Predictions of a model fitted to DFT for materials that may not exist

Na2CdCeBr8 (P2/m, No. 10); ML-r²SCAN+rVV10; hole density-of-states effective mass: 6 m_0